Crystal	Functional	Remark	Result
In₀.₈₁₂₅Ga₀.₁₈₇₅As₀.₃₁₂₅P₀.₆₈₇₅/In₀.₉₃₇₅Ga₀.₀₆₂₅As₀.₈₁₂₅P₀.₁₈₇₅ interface, coherently strained to (001)-oriented InAs	ML-HSE06+SOC	this method failed a lab check	valence band offset E_v(In₀.₈₁₂₅Ga₀.₁₈₇₅As₀.₃₁₂₅P₀.₆₈₇₅) − E_v(In₀.₉₃₇₅Ga₀.₀₆₂₅As₀.₈₁₂₅P₀.₁₈₇₅) 0.0 eV
Zn₀.₉₃₇₅Hg₀.₀₆₂₅Te/GaSb₀.₉₃₇₅As₀.₀₆₂₅ interface, coherently strained to (110)-oriented GaSb	ML-HSE06+SOC	this method failed a lab check	valence band offset E_v(Hg₀.₀₆₂₅Zn₀.₉₃₇₅Te) − E_v(GaAs₀.₀₆₂₅Sb₀.₉₃₇₅) -0.7 eV
CdTe/Hg₀.₃₇₅Cd₀.₃₁₂₅Mg₀.₃₁₂₅Te interface, coherently strained to (001)-oriented CdTe	ML-HSE06+SOC	this method failed a lab check	valence band offset E_v(CdTe) − E_v(Hg₀.₃₇₅Cd₀.₃₁₂₅Mg₀.₃₁₂₅Te) 0.0 eV
In0.3125Al0.6875P/ZnS0.625Se0.375 on GaAs(001)	ML-HSE06+SOC	this method failed a lab check	valence band offset E_v(In₀.₃₁₂₅Al₀.₆₈₇₅P) − E_v(ZnS₀.₆₂₅Se₀.₃₇₅) 0.4 eV